According to ML-r2SCAN meta-GGA, the AlGaAs₂ (001)–NiSb₂ interface has an interfacial energy γ of 0.9 J/m2.

According to ML-r2SCAN meta-GGA, rhombohedral Rh₄AlGe₃(101̄4) surface [R3, #146] has a specific surface energy of 1.5 J/m2.

At the ML-r2SCAN meta-GGA level, the Pd–Nb antisite pair in orthorhombic TiNbPd₄ [Pmmm, #47] (charge: 0) shows an antisite pair formation energy (nearby sites) of 0.7 eV.

According to ML-r2SCAN+U, HfSnSi2O7 [C2] has a predicted electronic band gap of 3.4 eV.

According to ML-r2SCAN meta-GGA, monoclinic Ba₂YBiO₆(001) surface [C2/m, #12] has a VBM depth below vacuum of 4.0 eV.

According to ML-r2SCAN+rVV10, a-Si₀.₅₉B₀.₃₃P₀.₀₈O₁.₈₈ (remark: a learned potential made the glass) has a formation energy of -2.8 eV atom⁻¹.

According to ML-r2SCAN meta-GGA, AmCrSi2 [Cmcm] has a predicted electronic band gap of 0.0 eV.

According to ML-r2SCAN+U, rhombohedral NiRhF₆ [R3̄, #148] (300 K) has a phonon thermal conductivity of the isotopically pure crystal of 11 W/(m·K).

At the ML-r2SCAN+rVV10 level, monoclinic K₂ZrTe₃ [P2₁/c, #14] shows a shear modulus G of 10 GPa.

According to ML-HSE06 hybrid DFT, hexagonal Rb₂PbNp₂Se₆ [P6₃/mmc, #194] has a predicted electronic band gap of 1.7 eV.

According to ML-r2SCAN+rVV10, orthorhombic MgBaGa₄Te₈ [Pmna, #53] has a predicted electronic band gap of 1.0 eV.

At the ML-HSE06 hybrid DFT level, monoclinic C₁₀H₁₂O₄S [P2₁, #4] shows a predicted electronic band gap of 5.0 eV.